Approximate values: calculated results with some random noise added.

The approximate DFT (r2SCAN) data give the barrier to migration in the [0 1 0] direction for interstitial N diffusion in zircon-type HfSiO4 (3- charge state) as 1.87 eV.
Based on approximate hybrid DFT (HSE06), the 3D migration energy barrier Em for interstitial W diffusion in zinc blende GaAs (neutral charge state) (remark: At the highest saddle the closed shell isn't the lowest electronic state; If the spin changes on the way, to 2 unpaired electrons, the barrier in r2SCAN in the smaller cell could be as low as 1.54 eV) is estimated at about 1.8 eV.
Method: approximate hybrid DFT (HSE06); property: barrier to migration in the [0 0 1] direction; structure: interstitial Pt diffusion in zircon-type HfSiO4 (2+ charge state); value: about 1.0 eV.
As for vacancy-assisted diffusion of substitutional N on O sites in rock salt MgO (1- charge state), the 3D migration energy barrier Em with approximate hybrid DFT (HSE06) comes out at about 5.3 eV.
The approximate hybrid DFT (HSE06) barrier to migration in the [0 1 0] direction for C migration by the interstitial mechanism in Ga2O3 (C2/m, β-phase, charge +4) is 1.4 eV.
Entry for interstitial Hf diffusion in bixbyite Y2O3 (2+ charge state): approximate DFT (r2SCAN) 3D migration energy barrier Em = 2.1 eV.
[approximate DFT (r2SCAN)] The 3D migration energy barrier Em for Ga migration by the interstitial mechanism in LaAlO3 (R-3c, rhombohedral, charge +1) is 0.80 eV.
Here the migration energy for two-dimensional diffusion in the (0 0 1) plane for vacancy-assisted diffusion of substitutional Sc on Be sites in wurtzite BeO (1- charge state) is given by approximate hybrid DFT (HSE06) as about 2.42 eV.
In this work, the 3D migration energy barrier Em for interstitial Zr diffusion in zinc blende CdTe (4+ charge state) at the approximate DFT (r2SCAN) level is 1.9 eV.
Approximate DFT (r2SCAN) 3D migration energy barrier Em for Zn migration by the interstitial mechanism in C (Fd-3m, diamond-cubic, charge +2): about 0.69 eV.
